ML-r2SCAN+rVV10 with HSE06 band edges gives the TaS2/monolayer WSi2N4 junction (remark: this method failed a lab check) an n-type Schottky barrier height of 2.40 eV.
ML-r2SCAN+rVV10 with HSE06 band edges gives monolayer GeS on Ag(100) (remark: this method failed a lab check) an n-type Schottky barrier height of 0.78 eV.
ML-r2SCAN+rVV10 with HSE06 band edges gives the Cu3Au(111)/monolayer SnSe2 junction (remark: this method failed a lab check) an n-type Schottky barrier height of 0.00 eV.
ML-r2SCAN+rVV10 with HSE06 band edges gives the Rh(110)/monolayer PbI2 junction (remark: this method failed a lab check) an n-type Schottky barrier height of 0.86 eV.
ML-r2SCAN+rVV10 with HSE06 band edges gives monolayer ZrSe2 on CuZn(110) (remark: this method failed a lab check) an n-type Schottky barrier height of 0.24 eV.
ML-r2SCAN+rVV10 with HSE06 band edges gives the Sb(0001)/monolayer WSi2N4 junction (remark: this method failed a lab check) an n-type Schottky barrier height of 1.22 eV.
ML-r2SCAN+rVV10 with HSE06 band edges predicts that monolayer MoSe2 on CoSi2(110) (remark: this method failed a lab check) has an n-type Schottky barrier height of 0.68 eV.
ML-r2SCAN+rVV10 with HSE06 band edges gives monolayer SnO on Au(110) (remark: this method failed a lab check) an n-type Schottky barrier height of 1.60 eV.
ML-r2SCAN+rVV10 with HSE06 band edges predicts that monolayer Bi2Te3 on As(0001) (remark: this method failed a lab check) has an n-type Schottky barrier height of -0.57 eV.
ML-r2SCAN+rVV10 with HSE06 band edges predicts that the Cu3Au(111)/monolayer BiOBr junction (remark: this method failed a lab check) has an n-type Schottky barrier height of -0.33 eV.
ML-r2SCAN+rVV10 with HSE06 band edges gives the PtTe/monolayer BiOCl junction (remark: this method failed a lab check) an n-type Schottky barrier height of 0.15 eV.
ML-r2SCAN+rVV10 with HSE06 band edges predicts that monolayer MoSi2N4 on Ru(10-10) (remark: this method failed a lab check) has an n-type Schottky barrier height of 0.13 eV.